Neural-network predictions (not first-principles results):

Task: estimate the ML-r2SCAN with HSE06 band edges result for interstitial O in C15H19CuN3O2 in P-1 (remark: further charges may be stable).
Answer: (+/0) level relative to the valence band maximum 0.5 eV

Q: What does ML-RPBE give for a NdP2(10-10) slab in P-3m1?
A: The RPBE adsorption energy of N is 0.1 eV.